Q: What does ML-r2SCAN+rVV10 with HSE06 band edges give for the Cu(001)/scheelite-structured CaWO4(001) interface?
A: The Schottky barrier height for electrons is 1.06 eV.

Task: estimate the ML-HSE06 with spin–orbit coupling result for the In0.5Ga0.5As0.5P0.5–InAlAs (6.25% In) heterointerface on a (001) InP substrate (remark: this method failed a lab check).
Answer: Ev(first layer) - Ev(second layer) 0.24 eV

Q: What does ML-r2SCAN give for amorphous Zr-Mg-O-N (cation ratio Zr:Mg = 92:8, N/(N+O) = 0.8) (remark: a learned potential made the glass)?
A: The static dielectric constant ε0 is 29.4.

Q: What does ML-r2SCAN give for a-Al2O3–SiO2–GeO2 (35.1 mol% Al2O3, 33.8 mol% SiO2, 31.1 mol% GeO2) (remark: a learned potential made the glass)?
A: The static dielectric constant ε0 is 6.85.

Q: What does ML-r2SCAN give for RhPd3Al4Er5Ba6 (space group Cmmm)?
A: The formation energy is -0.45 eV atom⁻¹.

Q: What does ML-PBEsol give for CoYGe2 (space group Cmcm)?
A: The estimated band gap is 0.00 eV.

Q: What does ML-HSE06 give for RaICl (space group Pnma)?
A: The estimated band gap is 5.02 eV.

Q: What does ML-DD-RSH-CAM give for Sn(Se) in SnY2Se4 (space group C2/m) (remark: further charges may be stable)?
A: The (−1/0) charge transition level above the VBM is 0.89 eV.

Q: What does ML-r2SCAN+rVV10 give for the (11-1) facet of Sn2Au2Sb (space group Cc)?
A: The WF is 4.51 eV.

Task: estimate the ML-r2SCAN result for V(Mg) (q = 0) in InAgMgLa (space group F-43m) (Mg-rich).
Answer: E_form 0.53 eV

Task: estimate the ML-HSE06 result for Rh3MnZr4 (space group P4/mmm).
Answer: estimated band gap 0.00 eV

Task: estimate the ML-r2SCAN result for a-Ga2O3–SiO2–Al2O3 (75.2 mol% Ga2O3, 16.5 mol% SiO2, 8.3 mol% Al2O3) (remark: a learned potential made the glass).
Answer: static dielectric constant ε0 10.2